Rough figures, taken from calculations and perturbed at random

α-Al2O3, nearest-neighbour configuration of C substituting for O and the C-on-O substitution; approximate HSE06 (remark: a level of C_O–C_O may be missing); E(0/-1) − E_VBM 4.95 eV
monoclinic HfO2, 1NN complex of a single Zr atom replacing Hf with Ba substituting for Hf; approximate HSE06 (remark: the host may rearrange around Ba_Hf–Zr_Hf(0)); transition level for 0/-2 relative to the VBM 1.73 eV
α-quartz SiO2, C on O's site next to Zr on Si's site; approximate HSE06 (remark: C_O–Zr_Si(-1) has rearranged away from the named sites); 0/-1 ionization level above the VBM 4.46 eV
4H-silicon carbide (P63mc, no. 186), complex formed by a vanadium-on-Si substitution and an As-on-Si substitution; approximate HSE06 hybrid DFT; charge-state transition level (+1/0) referenced to the VBM 1.64 eV